Calculated results with some random noise added

When a Vac$_\text{Si}$-C$_\text{Si}$ pair in β-Si$_3$N$_4$ is calculated with approximate HSE (remark: C_Si–v_Si(+2) can rearrange into a lower defect; the host may rearrange around C_Si–v_Si(+2); C_Si–v_Si can rearrange into a lower defect; v_Si can rearrange into a lower defect), the binding energy (positive if they attract) (C_Si(+1) + v_Si(0) + h⁺ → C_Si–v_Si(+2)) is 2.55 eV.
When a Cu$_\text{i}$-Ca$_\text{Hf}$ pair in baddeleyite-type HfO$_2$ is calculated with approximate HSE (remark: the host may rearrange around Ca_Hf(0)), the binding energy (positive if they attract) (between neutral defects) is 6.27 eV.
When a Vac$_\text{N}$-C$_\text{N}$ pair in zinc blende BN is calculated with approximate HSE (remark: C_N–v_N can rearrange into a lower defect; v_N can rearrange into a lower defect), the binding energy (positive if they attract) (C_N(-1) + v_N(0) → C_N–v_N(-1)) is 0.33 eV.
When a C$_\text{i}$-Si$_\text{C}$ pair in cubic diamond (C) is calculated with approximate HSE, the binding energy (positive if they attract) (Fermi level at the conduction band's bottom) is 3.16 eV.
We ran approximate HSE on a H$_\text{i}$-Si$_\text{Ga}$ pair in GaAs and found that its binding energy (positive if they attract) (Si_Ga(+1) + H_i(-1) → Si_Ga–H_i(0)) is 1.42 eV.
When interstitial N next to interstitial N in wurtzite GaN (P63mc) is calculated with approximate HSE, the binding energy (positive if they attract) (Fermi level at mid-gap) is 1.63 eV.
When a F$_\text{i}$-Te$_\text{Si}$ pair in Si is calculated with approximate HSE, the binding energy (positive if they attract) (Te_Si(+1) + F_i(-1) → Te_Si–F_i(0)) is 1.27 eV.